crystal; method; remark; electron barrier [eV]
AuAl₂ (111)/1L-SnO contact; ML-r2SCAN+rVV10 with HSE06 band edges; this method failed a lab check; 1.62
Au (110)/1L-ZrS₃ contact; ML-r2SCAN+rVV10 with HSE06 band edges; this method failed a lab check; 0.11
Mg (0001)/1L-α-In₂Se₃ (octahedral In down) contact; ML-r2SCAN+rVV10 with HSE06 band edges; this method failed a lab check; -0.30
Ti₃C₂Cl₂/1L-h-BN contact; ML-r2SCAN+rVV10 with HSE06 band edges; this method failed a lab check; 3.57
monolayer GeS on Os(0001); ML-r2SCAN+rVV10 with HSE06 band edges; this method failed a lab check; 0.92
PdBi₂/1L-PtS₂ contact; ML-r2SCAN+rVV10 with HSE06 band edges; this method failed a lab check; 0.61
ZrC (100)/1L-α-In₂Se₃ (octahedral In down) contact; ML-r2SCAN+rVV10 with HSE06 band edges; this method failed a lab check; -0.51
monolayer GaTe on NiSi2(111); ML-r2SCAN+rVV10 with HSE06 band edges; this method failed a lab check; 0.91
Sb (0001)/1L-WSi₂N₄ contact; ML-r2SCAN+rVV10 with HSE06 band edges; this method failed a lab check; 1.22
Re (0001)/1L-SnO contact; ML-r2SCAN+rVV10 with HSE06 band edges; this method failed a lab check; 1.59
monolayer ZrNCl on Pb(100); ML-r2SCAN+rVV10 with HSE06 band edges; this method failed a lab check; 0.17
Sc (0001)/1L-WSe₂ contact; ML-r2SCAN+rVV10 with HSE06 band edges; this method failed a lab check; 0.69
monolayer GaTe on Sn(100); ML-r2SCAN+rVV10 with HSE06 band edges; this method failed a lab check; 0.64
TaC (100)/1L-h-BN contact; ML-r2SCAN+rVV10 with HSE06 band edges; this method failed a lab check; 2.00
Rh (111)/1L-GeSe contact; ML-r2SCAN+rVV10 with HSE06 band edges; this method failed a lab check; 0.79
As (01-12)/1L-phosphorene contact; ML-r2SCAN+rVV10 with HSE06 band edges; this method failed a lab check; 0.61